Machine-learning estimates, not calculations

Within ML-predicted HSE06, As on Ga's site next to Ti on Ga's site in wurtzite GaN in P63mc (remark: shallow levels aren't counted) is found to have a CBM-referenced depth of ε(+3/+2) of 1.32 eV.

Within ML-estimated HSE06, the Mg-on-Hf substitution and the Cu_i defect side by side in polar orthorhombic HfO2 is found to have a binding energy (Fermi level at mid-gap) of 0.99 eV.

Within estimated HSE06, a single W atom replacing Zr adjacent to Nb substituting for Zr in monoclinic ZrO2 in P21/c is found to have a binding energy (Fermi level at the host's own trapped hole's level) of -0.14 eV.

One Ga atom in place of a host Si atom adjacent to P at a site normally held by O in alpha-quartz SiO2 in P3221 was studied in ML-predicted HSE06, where its fixed-charge binding energy for Ga_Si(+1) + P_O(+3) → Ga_Si–P_O(+4) equals 5.92 eV.